ML-r2SCAN gives YTe/α-Ga2O3(0001) a specific interface energy γi of -3.5 J m⁻².
ML-r2SCAN gives ZrBi on GaN(0001) a specific interface energy γi of 0.4 J m⁻².
ML-r2SCAN predicts that WGe2/GaSb(110) has a specific interface energy γi of 1.2 J m⁻².
ML-r2SCAN gives PtSn4/AlGaN2(0001) a specific interface energy γi of 1.4 J m⁻².
ML-r2SCAN predicts that ScRh/GaAs(100) has a specific interface energy γi of 0.6 J m⁻².
ML-r2SCAN gives Ir2P/ZnTe(110) a specific interface energy γi of 1.0 J m⁻².
ML-r2SCAN gives Ca5Ge3/InP(100) a specific interface energy γi of -0.7 J m⁻².
ML-r2SCAN predicts that HfSn/GaSb(100) has a specific interface energy γi of 0.5 J m⁻².